Calculated results with some random noise added

| crystal | space group | system | theory | remark | binding energy of the complex (Si_Hf′′ + Fᵢ′ -> (Si_Hf–Fᵢ)′′′, positive = bound) [eV] |
|---|---|---|---|---|---|
| monoclinic HfO2 | P21/c | Si on Hf's site next to interstitial F | approximate HSE06 | some electrons of Si_Hf–F_i(-3) may be the host's own; Si_Hf–F_i can rearrange into a lower defect; some electrons of Si_Hf(-2) may be the host's own; F_i can rearrange into a lower defect | 0.38 |